| Crystal | Symmetry | Functional | Abbe number V_d |
|---|---|---|---|
| Rb₃La₂AcSe₆ | C2/m | ML-r2SCAN+rVV10 shifted to the HSE06 gap | 11.4 |
| potassium bromate | R3m | ML-r2SCAN shifted to the HSE06 gap | 34.9 |
| InMgVBr6 | C2 | ML-r2SCAN+U+rVV10 shifted to the HSE06 gap | 9.5 |
| LiCa₂Al₄(CO₃)₄(OH)₈Cl | P4/nmm | ML-r2SCAN+rVV10 shifted to the HSE06 gap | 74 |
| C12H32Re2CuO10 | P-1 | ML-r2SCAN+rVV10 shifted to the HSE06 gap | 42.0 |
| Rb3InSe3 | C2/m | ML-r2SCAN+rVV10 shifted to the HSE06 gap | 11.4 |
| lanthanum oxide nitrate | Aem2 | ML-r2SCAN+rVV10 shifted to the HSE06 gap | 35.7 |
| Mg₂Tl₂O₇ | P1̄ | ML-r2SCAN+U shifted to the HSE06 gap | 12.1 |
| V₂Re₃Rh₂S₃O₂₄ | P1̄ | ML-r2SCAN+U shifted to the HSE06 gap | 9.5 |
| Li₂AgScBr₆ | R3 | ML-r2SCAN+rVV10 shifted to the HSE06 gap | 21.3 |
| Tl4SnB4MoO12 | P1 | ML-r2SCAN+rVV10 shifted to the HSE06 gap | 16.3 |
| Na₂In₂Bi₂O₇ | Cmcm | ML-r2SCAN shifted to the HSE06 gap | 18.9 |
| Sr₅Sm₂Be₄Nb₂O₁₇ | P3m1 | ML-r2SCAN shifted to the HSE06 gap | 33.4 |
| K6OCl4 | R-3c | ML-r2SCAN+rVV10 shifted to the HSE06 gap | 32.2 |
| CsKLi2Be2Cl8 | P-1 | ML-r2SCAN+rVV10 shifted to the HSE06 gap | 54.0 |
| Sc(SeO₃)Cl | Pnma | ML-r2SCAN+rVV10 shifted to the HSE06 gap | 36.2 |
| Rb2SeBr6 | Fm-3m | ML-r2SCAN+rVV10 shifted to the HSE06 gap | 5.14 |
| CsYHgBF9 | P21212 | ML-r2SCAN shifted to the HSE06 gap | 66 |
| CaMgSnF₆ | P3̄1c | ML-r2SCAN+U shifted to the HSE06 gap | 31.8 |
| Na₂V₄O₁₁ | Cc | ML-r2SCAN shifted to the HSE06 gap | 13.5 |
| K₂Ra₂BaO₄ | R3̄m | ML-r2SCAN shifted to the HSE06 gap | 23.6 |
| Ti₃Mn₇CrGaO₁₆ | P1̄ | ML-r2SCAN with independent particles and G0W0's gap | 15.4 |
| Ca₂MgMoO₆ | R3 | ML-r2SCAN shifted to the HSE06 gap | 17.6 |
| C13H14N2O3 | P21 | ML-r2SCAN+rVV10 shifted to the HSE06 gap | 22.0 |
| Na₂Gd₂Ag₃Pb₂Cl₁₅ | P2₁2₁2₁ | ML-r2SCAN+rVV10 shifted to the HSE06 gap | 31.8 |
| MnGe₂₁H₁₂Cl₅ | P1̄ | ML-r2SCAN+rVV10 shifted to the HSE06 gap | 8.1 |
| Si₁₆H₁₆ClNO₃ | P2₁ | ML-r2SCAN+rVV10 shifted to the HSE06 gap | 13.0 |
| C₁₁H₂₀N₂O₃ | P1 | ML-r2SCAN+rVV10 shifted to the HSE06 gap | 60.6 |
| BaMgO₂ | P3₁21 | ML-r2SCAN shifted to the HSE06 gap | 36.7 |
| Rb₄Hf₂(O₂)F₁₀ | C2/m | ML-r2SCAN+rVV10 shifted to the HSE06 gap | 83 |
| Na2TeF6 | R-3 | ML-r2SCAN+rVV10 shifted to the HSE06 gap | 30.4 |
| (TaO₂)₂(S₃O₁₀) | Cc | ML-r2SCAN+rVV10 shifted to the HSE06 gap | 39.0 |